Within ML-r2SCAN, a-SiO2/(Mg,W)O_x/a-HfO2 (interlayer with Mg:W = 50:50 and 3.6×10¹⁴ cations cm⁻²) (remark: a learned potential made the glass; this method failed a lab check; the HfO2 is largely crystalline) is found to have a threshold voltage shift of -0.20 V. Within ML-r2SCAN, amorphous SiO2/HfO2 with an oxide layer of 50% Ta and 50% W, at 3.6×10¹⁴ cations/cm² (remark: a learned potential made the glass; this method failed a lab check; the HfO2 is largely crystalline) is found to have a threshold voltage shift of -0.23 V. Within ML-r2SCAN, an amorphous SiO2/HfO2 stack with an oxide layer whose cations are 75% scandium and 25% germanium (remark: a learned potential made the glass; this method failed a lab check; the HfO2 is largely crystalline) is found to have a threshold voltage shift of -0.12 V. an amorphous SiO2/HfO2 stack with an oxide layer whose cations are 75% lead and 25% thorium was studied in ML-r2SCAN (remark: a learned potential made the glass; this method failed a lab check; the HfO2 is largely crystalline), where its threshold voltage shift equals -0.74 V. amorphous SiO2/HfO2 with an oxide layer of 75% Y and 25% Zr was studied in ML-r2SCAN (remark: a learned potential made the glass; this method failed a lab check; the HfO2 is largely crystalline), where its threshold voltage shift equals -0.31 V. an amorphous SiO2/HfO2 stack with an oxide layer whose cations are 75% actinium and 25% scandium was studied in ML-r2SCAN (remark: a learned potential made the glass; this method failed a lab check; the HfO2 is largely crystalline), where its threshold voltage shift equals -0.52 V. Within ML-r2SCAN, amorphous SiO2/HfO2 with an oxide layer of 75% Gd and 25% In (remark: a learned potential made the glass; this method failed a lab check; the HfO2 is largely crystalline) is found to have a threshold voltage shift of -0.37 V. Within ML-r2SCAN, an amorphous SiO2/HfO2 stack with an oxide layer whose cations are 75% tin and 25% thallium (remark: a learned potential made the glass; this method failed a lab check; the HfO2 is largely crystalline) is found to have a threshold voltage shift of -0.33 V. Within ML-r2SCAN, an amorphous SiO2/HfO2 stack with an oxide layer whose cations are 75% calcium and 25% carbon (remark: a learned potential made the glass; this method failed a lab check; the HfO2 is largely crystalline) is found to have a threshold voltage shift of -0.81 V. Within ML-r2SCAN, an amorphous SiO2/HfO2 stack with an oxide layer whose cations are 75% samarium and 25% tin (remark: a learned potential made the glass; this method failed a lab check; the HfO2 is largely crystalline) is found to have a threshold voltage shift of -0.40 V. an amorphous SiO2/HfO2 stack with an oxide layer whose cations are 75% polonium and 25% niobium was studied in ML-r2SCAN (remark: a learned potential made the glass; this method failed a lab check; the HfO2 is largely crystalline), where its threshold voltage shift equals -0.86 V. Within ML-r2SCAN, an amorphous SiO2/HfO2 stack with an oxide layer whose cations are 75% ytterbium and 25% gallium (remark: a learned potential made the glass; this method failed a lab check; the HfO2 is largely crystalline) is found to have a threshold voltage shift of -0.18 V. an amorphous SiO2/HfO2 stack with an oxide layer whose cations are 75% gadolinium and 25% technetium was studied in ML-r2SCAN (remark: a learned potential made the glass; this method failed a lab check; the HfO2 is largely crystalline), where its threshold voltage shift equals -0.37 V. amorphous SiO2/HfO2 with an oxide layer of 75% Sn and 25% La was studied in ML-r2SCAN (remark: a learned potential made the glass; this method failed a lab check; the HfO2 is largely crystalline), where its threshold voltage shift equals -0.20 V. an amorphous SiO2/HfO2 stack with an oxide layer whose cations are 75% tungsten and 25% samarium was studied in ML-r2SCAN (remark: a learned potential made the glass; this method failed a lab check; the HfO2 is largely crystalline), where its threshold voltage shift equals -0.26 V. amorphous SiO2/HfO2 with an oxide layer of 75% Lu and 25% Y was studied in ML-r2SCAN (remark: a learned potential made the glass; this method failed a lab check; the HfO2 is largely crystalline), where its threshold voltage shift equals -0.27 V.